# A fitted model's guesses for real and hypothetical materials (not simulated directly)

Q: What does ML-HSE06 give for N on S's site in PdS (P42/m) (remark: further charges may be stable)?
A: The (+1/0) thermodynamic transition level above the valence band edge is 0.33 eV.

Task: estimate the ML-HSE06 result for interstitial H in Cu2CdSnTeSe3 (Cm) (remark: further charges may be stable).
Answer: (+1/0) thermodynamic transition level above the valence band edge 0.60 eV

Q: What does ML-HSE06 give for an oxygen antisite on the cadmium site (OCd) in Cd5OS4 (R3m) (remark: further charges may be stable)?
A: The (+1/0) thermodynamic transition level above the valence band edge is 0.79 eV.

Task: estimate the ML-DD-RSH-CAM result for O vacancy in Ga14Mo5O36 (C2) (remark: further charges may be stable).
Answer: (+1/0) thermodynamic transition level above the valence band edge 4.87 eV